Output of a DFT surrogate for possibly hypothetical materials (not calculations)

With ML-r²SCAN+rVV10, we obtain for the (112) surface plane of magnesium germanium nitride (MgGeN2) in P-4m2, #115 a valence band maximum below the vacuum level of 5.35 eV.
Calculations on the (100) surface plane of FeP2O7 in P2_1, #4 with ML-r2SCAN yield a valence band maximum below the vacuum level of 8.52 eV.
With ML-r²SCAN+rVV10, we obtain for the (1-10) surface plane of RbBeSnN5 in P1, #1 a valence band maximum below the vacuum level of 3.70 eV.
With ML-r2SCAN, we obtain for the (20-1) surface plane of Ga3I4 in C2/m, #12 a valence band maximum below the vacuum level of 5.65 eV.
Calculations on the (011) surface plane of TlNd2GaSe4 in I222, #23 with ML-r²SCAN+rVV10 (remark: 4f levels left out) yield a valence band maximum below the vacuum level of 4.75 eV.
Calculations on the (010) surface of PbTi2O5 in Pmmn with ML-r2SCAN yield a valence band maximum below the vacuum level of 5.84 eV.
With ML-r²SCAN+rVV10, we obtain for the (100) surface plane of CaAg2F8 in C2/c, #15 a valence band maximum below the vacuum level of 9.29 eV.
With ML-r²SCAN+rVV10, we obtain for the (001) surface plane of NbS2FBr in P-1, #2 a valence band maximum below the vacuum level of 5.95 eV.
With ML-r²SCAN+rVV10, we obtain for the (101) surface plane of YCrSe3 in Pnma, #62 a valence band maximum below the vacuum level of 5.46 eV.
Calculations on the (101) surface plane of SrCaY2In2F16 in P4/mmm, #123 with ML-r2SCAN yield a valence band maximum below the vacuum level of 8.76 eV.
With ML-r2SCAN, we obtain for the (0001) surface of Ba3Sm2O6 in R-3c (remark: 4f levels left out) a valence band maximum below the vacuum level of 3.11 eV.
With ML-r2SCAN, we obtain for the (0001) surface plane of MoSi2As4 in P6_3/mmc, #194 a valence band maximum below the vacuum level of 5.22 eV.
Calculations on the (011) surface plane of Ag2GdCl5 in Pnma, #62 with ML-r2SCAN yield a valence band maximum below the vacuum level of 6.97 eV.
With ML-r²SCAN+rVV10, we obtain for the (001) surface plane of CuZnTaTe4 in I222, #23 a valence band maximum below the vacuum level of 5.24 eV.
Calculations on the (011) surface plane of copper antimony disulfide (CuSbS2) in Pnma, #62 with ML-r²SCAN+D4 yield a valence band maximum below the vacuum level of 4.78 eV.
With ML-r2SCAN, we obtain for the (010) surface plane of Ba(AlF4)F in Pmn2_1, #31 a valence band maximum below the vacuum level of 8.91 eV.
Calculations on the (010) surface plane of Y2Cu3BiO9 in Pna2_1, #33 with ML-r²SCAN+U yield a valence band maximum below the vacuum level of 6.04 eV.
With ML-r2SCAN, we obtain for the (0001) surface plane of indium(III) oxide (In2O3) in R-3c, #167 a valence band maximum below the vacuum level of 6.51 eV.
With ML-r2SCAN, we obtain for the (102) surface plane of bismuth(III) oxide (Bi2O3) in Pnma, #62 a valence band maximum below the vacuum level of 5.21 eV.
With ML-r2SCAN, we obtain for the (001) surface plane of Zn3Cd3Bi6Mo2O21 in I4_1/amd, #141 a valence band maximum below the vacuum level of 5.62 eV.
Calculations on the (110) surface plane of La2MgWO6 in Pbam, #55 with ML-r²SCAN+U yield a valence band maximum below the vacuum level of 3.14 eV.
Calculations on the (001) surface plane of Mg3SnSe4 in I-42m, #121 with ML-r²SCAN+rVV10 yield a valence band maximum below the vacuum level of 5.45 eV.
Calculations on the (031) surface plane of Hg4SnSe6 in C222, #21 with ML-r²SCAN+rVV10 yield a valence band maximum below the vacuum level of 5.65 eV.
With ML-r2SCAN, we obtain for the (110) surface plane of Cs2ZnSiSe4 in I-42m, #121 a valence band maximum below the vacuum level of 3.24 eV.